Predictions of a model fitted to DFT for possibly hypothetical materials:

We ran ML-r²SCAN shifted to the HSE06 gap on Cd2Sr3CaZn2Si4O16 (space group P3m1) and found that its refractive index at a wavelength of 589 nm is 1.8.
We ran ML-r²SCAN+rVV10 shifted to the HSE06 gap on Sr5Al2As6 (space group Pbam) and found that its refractive index at a wavelength of 589 nm is 3.4.
We ran ML-r²SCAN+rVV10 shifted to the HSE06 gap on Sr3Ga2As4 (space group #15) and found that its refractive index at a wavelength of 589 nm is 3.7.
When AgLuGeO4 (space group I-4) is calculated with ML-r²SCAN shifted to the HSE06 gap, the refractive index at a wavelength of 589 nm is 1.9.